Estimates, from a fitted model

Columns: ML-estimated bulk modulus [GPa]; ML-estimated volume per atom [Å³ per atom]
chromium selenide bromide, 19.3 23.5
CeCoPt$_4$, 182 17.12
CeNiIn5, 74 23.0
KZr$_2$V$_3$O$_{12}$, 51 15.94
Ba$_2$CaTl$_2$(NiO$_4$)$_2$, 112 14.27
Y$_{10}$Cd$_{1.25}$Rh$_{2.75}$, 59 27.0
AgTlZnF$_6$, 67 14.22
VNbCr$_2$O$_8$, 118 11.58
InGa$_2$Sb$_3$, 54 30.3
Mo11Ni6S6, 200 13.96
Mg3TiCo2 (space group Fd-3m), 84 16.44
GdIn$_4$S, 56 24.6
Y$_3$ScSe$_6$, 62 25.7
LiNiCl$_3$, 25.5 19.56
Mn$_4$Nb$_{1.94}$Sb$_{0.06}$O$_9$, 147 11.58
Ta$_7$B$_8$O$_3$, 310 10.35
NdEuO3, 138 15.00
Sr$_4$LiW$_2$N$_7$, 80 16.25
RbSrCl3, 21.9 33.1
Ir$_{15}$H$_{23}$, 204 7.81
Ir$_5$Se$_4$, 155 17.59
Ti$_2$GaGe, 121 16.29
AlSiAu2, 124 16.73
CsCoI3, 13.4 38.2
nickel pernitride (space group Pa$\bar{3}$), 227 8.13
IS, 9.1 34.6
Ba$_2$CrAl$_3$, 39.5 26.4
Eu$_{0.81}$Ca$_{0.19}$O, 105 16.46
La$_{0.2}$Pr$_{0.8}$H$_{0.92}$I$_2$, 26.7 30.6
Au$_{0.19}$Pd$_{0.81}$Te$_2$, 63 24.5
CeAgBi2, 62 27.3
YbMoI$_4$, 17.5 36.1